ML-r2SCAN meta-GGA predicts that the (20-1) facet of CaVSe3 in P2_1/m has a work function φ of 5.37 eV.
ML-r2SCAN+rVV10 gives amorphous Al67Si22La11 oxide (remark: a learned potential made the glass) a formation energy of -3.23 eV atom⁻¹.